Surrogate-model predictions

cubic TiC (100)/cubic Sc₃InN (110) junction / ML-r2SCAN+rVV10 / work of separation 1.96 J/m²
Pnma Na2S5(110) on Pm-3m KMgF3(100) / ML-r2SCAN+rVV10 / work of separation 0.36 J/m²
Pm-3m ZrRh3(100) on R-3m RbLuSe2(10-11) / ML-r2SCAN+rVV10 (remark: this method failed a lab check: work of separation) / work of separation 1.52 J/m²
NaTl-type LiGa (110)/cubic ZrRh₃ (110) junction / ML-r2SCAN+rVV10 / work of separation 3.4 J/m²
L21 Co₂MnSn (100)/cubic Ir (111) junction / ML-r2SCAN+rVV10 / work of separation 5.01 J/m²
perovskite YScO₃ (001)/tetragonal InGaSb₂ (100) [zincblende (110)] junction / ML-r2SCAN+rVV10 / work of separation 0.76 J/m²
tetragonal Ta₂B (101)/WC-type ZrTe (10-10) junction / ML-r2SCAN+rVV10 / work of separation 1.98 J/m²
monoclinic YTaO₄ (001)/cubic K₂Pt (110) junction / ML-r2SCAN+rVV10 / work of separation 0.82 J/m²
D03 LaMg₃ (110)/antiperovskite Na₃OCl (100) junction / ML-r2SCAN+rVV10 (remark: this method failed a lab check: work of separation) / work of separation 1.34 J/m²
B2 VTc (110)/trigonal GeO₂ (10-11) junction / ML-r2SCAN+rVV10 (remark: this method failed a lab check: work of separation) / work of separation 2.86 J/m²
tetragonal FePt (001)/orthorhombic InPO₄ (010) junction / ML-r2SCAN+rVV10 (remark: this method failed a lab check: work of separation) / work of separation 1.6 J/m²
Fm-3m Co2FeAl(110) on Pm-3m ScPd3(110) / ML-r2SCAN+rVV10 / work of separation 3.83 J/m²
trigonal Ti₂O (01-11)/rhombohedral KErS₂ (10-14) junction / ML-r2SCAN+rVV10 (remark: this method failed a lab check: work of separation) / work of separation 1.29 J/m²
rock-salt InTe (110)/tetragonal MgF₂ (110) junction / ML-r2SCAN+rVV10 (remark: this method failed a lab check: work of separation) / work of separation 0.37 J/m²
C2/m Ni3Sn4(100) on Pm-3m TbMg(100) / ML-r2SCAN+rVV10 / work of separation 3.22 J/m²
Fm-3m Au(111) on I4/mmm Ba2ZrO4(110) / ML-r2SCAN+rVV10 (remark: this method failed a lab check: work of separation) / work of separation 0.86 J/m²
MAX-phase Zr₂InN (0001)/tetragonal TiAl (110) junction / ML-r2SCAN+rVV10 / work of separation 3.74 J/m²
Fm-3m Co2FeGa(100) on P4/mmm CoPt(001) / ML-r2SCAN+rVV10 / work of separation 4.95 J/m²
cubic LaPt₂ (110)/cubic SiGe (110) junction / ML-r2SCAN+rVV10 (remark: this method failed a lab check: work of separation) / work of separation 2.8 J/m²
Im-3m Mo(110) on P-3m1 Ni2In3(0001) / ML-r2SCAN+rVV10 / work of separation 3.09 J/m²
P-31m Ta2N(0001) on Pa-3 PdSb2(111) / ML-r2SCAN+rVV10 / work of separation 3.4 J/m²
cubic ZrMo₂ (110)/orthorhombic ZnGeN₂ (010) junction / ML-r2SCAN+rVV10 (remark: this method failed a lab check: work of separation) / work of separation 3.41 J/m²
Pm-3m LaSn3(100) on I4/mmm In(101) / ML-r2SCAN+rVV10 / work of separation 1.27 J/m²
Na (110) on YVO₄ (100) / ML-r2SCAN+rVV10 (remark: this method failed a lab check: a work of adhesion's change between two substrates) / work of separation 0.75 J/m²
orthorhombic Ag₂BaSnS₄ (010)/wurtz-stannite Cu₂CdSiSe₄ (010) junction / ML-r2SCAN+rVV10 / work of separation 0.38 J/m²
bcc Li (100)/orthorhombic perovskite SrRuO₃ (010) junction / ML-r2SCAN+rVV10 / work of separation 3.32 J/m²
Fm-3m Pb(111) on P6/mmm LaCu2(0001) / ML-r2SCAN+rVV10 / work of separation 1.73 J/m²
I-42d ZnSnSb2(100) on Fm-3m CaS(100) / ML-r2SCAN+rVV10 / work of separation 0.23 J/m²
fcc Rh (111)/cubic RuSi (110) junction / ML-r2SCAN+rVV10 (remark: this method failed a lab check: work of separation) / work of separation 4.46 J/m²
orthorhombic Ta₅B₆ (010)/zircon-type YVO₄ (110) junction / ML-r2SCAN+rVV10 (remark: this method failed a lab check: work of separation) / work of separation 1.41 J/m²
orthorhombic Sb₂Se₃ (100)/half-Heusler LiAlSi (110) junction / ML-r2SCAN+rVV10 / work of separation 0.81 J/m²
P63/mmc Er(0001) on Pm-3m ScRh3(111) / ML-r2SCAN+rVV10 / work of separation 3.94 J/m²